Machine-learning estimates, not calculations

tetragonal Cr5B3 (001)/cubic LaCd (100) interface / ML-predicted r2SCAN+rVV10 / separation work 3.61 J m⁻²
rutile RuO2 (110)/tetragonal CoGa3 (001) interface / ML-predicted r2SCAN+rVV10 / separation work 2.33 J m⁻²
rhombohedral NdAlO3 (10-14)/orthorhombic Sc2S3 (001) interface / ML-predicted r2SCAN+rVV10 / separation work 1.03 J m⁻²
L12 HfIr3 (111)/C15 ScNi2 (100) interface / ML-predicted r2SCAN+rVV10 / separation work 4.5 J m⁻²